Output of a DFT surrogate (not first-principles results):

ML-r2SCAN run on In5Hf3N8 (R-3m), neutral N vacancy, N-rich finished: E_f = 0.88 eV
an ML model of the study of adsorption in HSE06+D4 (starting from r2SCAN's structures) run on MgZr2Ta (Cmmm, #65), (100) facet finished: H adsorption energy (HSE06+D4) = -1.13 eV